Machine-learning estimates, not calculations

1. Cd(0001) on BaF2(110) (fluorite structure): surrogate r2SCAN+rVV10 (remark: this method failed a lab check: a work of adhesion's change between two substrates) W_sep 0.4 J/m^2
2. gold(001) on tungsten trioxide (−101): surrogate r2SCAN+rVV10 (remark: this method failed a lab check: a work of adhesion's change between two substrates) W_sep 0.5 J/m^2
3. Fm-3m PbF2(111) on Pnma BaCu2Se2(101): surrogate r2SCAN+rVV10 W_sep 0.9 J/m^2
4. ZrIr3(111) on tungsten ditelluride (001): surrogate r2SCAN+rVV10 W_sep 1.5 J/m^2